Surrogate-model predictions

Within estimated r2SCAN+rVV10, the Pnma PdSi (101)/P6₃/mmc ZrNi₃ (101̄0) interface is found to have a work of separation of 3.75 J/m².

Within estimated r2SCAN+rVV10, the P4/mbm Hf₃Si₂ (100)/Cmcm Nb₂B₃ (010) interface is found to have a work of separation of 4.15 J/m².

the Pnma PdSi (101)/P4/mmm Ca₃BN₃ (110) interface was studied in estimated r2SCAN+rVV10 (remark: this method failed a lab check: work of separation), where its work of separation equals 1.47 J/m².

Within estimated r2SCAN+rVV10, the P6₃/mmc Tc (0001)/Pnma Sr₃SiO (100) interface (remark: this method failed a lab check: work of separation) is found to have a work of separation of 1.69 J/m².

Within estimated r2SCAN+rVV10, the Cmcm ZrGe₂ (001)/I4/mmm Gd₂BiO₂ (103) interface is found to have a work of separation of 1.39 J/m².

the Pm3̄m CoAl (110)/Fm3̄m NaBr (100) interface was studied in estimated r2SCAN+rVV10 (remark: this method failed a lab check: work of separation), where its work of separation equals 0.32 J/m².

the P6₃/mmc ScTe (101̄3)/Pm3̄m CoAl (100) interface was studied in estimated r2SCAN+rVV10, where its work of separation equals 3.98 J/m².

Within estimated r2SCAN+rVV10, Pt3Sn(111) on Mo-ended Mo3Si(001) (A15 structure) (remark: this method has passed no lab check, and failed one on pairs that react) is found to have a work of separation of 3.6 J/m².

Within estimated r2SCAN+rVV10, the P6₃22 Ni₃N (0001)/I4̄2d MgGeP₂ (110) interface (remark: this method failed a lab check: work of separation) is found to have a work of separation of 2.88 J/m².

the interface between Pt₃Sn (111) and Ta-terminated tungsten carbide-structured TaN (101̄1) was studied in estimated r2SCAN+rVV10 (remark: this method has passed no lab check, and failed one on pairs that react), where its work of separation equals 4.35 J/m².

Within estimated r2SCAN+rVV10, the P6₃/mmc SrCuAs (101̄0)/Fddd SrN₆ (011) interface is found to have a work of separation of 0.51 J/m².

Within estimated r2SCAN+rVV10, the Pnma CaSnO₃ (001)/P4̄m2 HgCdTe₂ (100) [zincblende (110)] interface is found to have a work of separation of 0.59 J/m².